formula; symmetry; case; theory; remark; result
CrPd5Au2; I4/mmm; -; ML-r²SCAN; -; formation energy per atom -0.12 eV/atom
Li4Ac8FeRu3O24; Cm; -; ML-r²SCAN+U; -; rigidity modulus 60 GPa
NaAt; Fm-3m; temperature: 300; ML-r²SCAN+rVV10; -; isotopically pure average lattice thermal conductivity at 300 K (r2SCAN, BTE) 1.60 W m-1 K-1
PbTiO3/Ba0.5Sr0.5Sn0.5Ti0.5O3 heterostructure, (001) orientation, at the in-plane lattice constant of GdScO3; -; -; an ML model of a dielectric-dependent hybrid + spin-orbit coupling; this method failed a lab check; VBM of the first layer relative to the second layer 1.43 eV
CsLaMo2O8; Pbcn; (010)-oriented surface; ML-r²SCAN; -; surface energy σ 0.22 J/m²
Si0.84375Ge0.15625/Sn heterostructure, (001) orientation, at the in-plane lattice constant of Si0.75Ge0.25; -; -; ML-HSE06 + spin-orbit coupling; this method failed a lab check; CBM of the second layer relative to the first layer 0.21 eV
interface between Zr2Rh and H-terminated diamond(111); -; -; ML-r²SCAN; -; interface energy per unit area 0.66 J/m²
double-layer TeMoS4; -; -; ML-r²SCAN+rVV10; this method failed a lab check; separation work 0.311 J/m²
CoAl(110) deposited on Ta2O5(110) (B-type pentoxide type); -; -; ML-r²SCAN+rVV10 with HSE06 band edges; -; electron Schottky barrier 1.48 eV
ZrTiNi2; Pmma; -; ML-r²SCAN; -; plasma frequency ωp 3.32 eV
Hf-Sr-Lu-O glass (cation ratio Hf:Sr:Lu = 82:10:8); -; -; ML-r²SCAN with HSE06's shift; "a learned potential made the glass; this method failed a lab check"; predicted Tauc gap 5.51 eV
a-ZrO2 with an Al3Pd overlayer; -; -; ML-r²SCAN; "a learned potential made the glass; this method failed a lab check"; effective work function 3.62 eV